Learned estimates of DFT results for known or invented materials (not first-principles results)

ML-r2SCAN+rVV10 run on amorphous Fe31Ta28Si25La16 oxide (remark: a learned potential made the glass) finished: Young's modulus E = 79 GPa
ML-r2SCAN+rVV10 run on melt-quenched amorphous germanium-selenium-sulfur (49 at.% Ge, 37 at.% Se and 14 at.% S) (remark: a learned potential made the glass) finished: Young's modulus E = 30.7 GPa
ML-r2SCAN+rVV10 run on melt-quenched amorphous Ca-Y-O (cation ratio Ca:Y = 55:45) (remark: a learned potential made the glass) finished: Young's modulus E = 85 GPa
ML-r2SCAN+rVV10 run on melt-quenched amorphous Zr27.7B7Y2.2O50.4N12.6 (remark: a learned potential made the glass) finished: Young's modulus E = 131 GPa